Task: estimate the ML-r²SCAN result for CrSnS3 in R-3.
Answer: index of refraction (n) 3.1

Task: estimate the ML-HSE06 result for CsAgSe in P63/mmc.
Answer: index of refraction (n) 2.3